# A fitted model's guesses for materials that may not exist

When Ba2CoNbO6 (space group I4/mmm) is calculated with ML-r2SCAN+U shifted to the HSE06 gap, the refractive index at 589 nm (across c) is 2.47. When SbSF3 (space group P4_2/mnm, No. 136) is calculated with ML-r2SCAN+rVV10 shifted to the HSE06 gap, the refractive index at 589 nm (across c) is 1.93. We ran ML-r2SCAN shifted to the HSE06 gap on Li3PdAl3O8 (space group R-3m, No. 166) and found that its refractive index at 589 nm (across c) is 2.02. When Al4GeP2Se (space group I-42m) is calculated with ML-r2SCAN+rVV10 shifted to the HSE06 gap, the refractive index at 589 nm (across c) is 3.11. We ran ML-r2SCAN shifted to the HSE06 gap on Fr3PtCl5 (space group P4/mbm, No. 127) and found that its refractive index at 589 nm (across c) is 1.75. When GeSbSe2Br (space group R-3m, No. 166) is calculated with ML-r2SCAN+rVV10 shifted to the HSE06 gap, the refractive index at 589 nm (across c) is 5.19. When Fr2NbBr5Cl (space group I4mm, No. 107) is calculated with ML-r2SCAN+rVV10 shifted to the HSE06 gap, the refractive index at 589 nm (across c) is 2.00. When Sr3CdRhO6 (space group R-3c, No. 167) is calculated with ML-r2SCAN shifted to the HSE06 gap, the refractive index at 589 nm (across c) is 1.65. We ran ML-r2SCAN shifted to the HSE06 gap on Cs3PdH5 (space group P4/mbm, No. 127) and found that its refractive index at 589 nm (across c) is 1.88. We ran ML-r2SCAN shifted to the HSE06 gap with spin–orbit coupling on LiPaN2 (space group R-3m, No. 166) and found that its refractive index at 589 nm (across c) is 2.78. When K2U2SiO8F2 (space group I41/amd) is calculated with ML-r2SCAN shifted to the HSE06 gap, the refractive index at 589 nm (across c) is 1.74. When CrInFe2Ag2BSe8 (space group I-4, No. 82) is calculated with ML-r2SCAN+rVV10 shifted to the HSE06 gap, the refractive index at 589 nm (across c) is 3.36.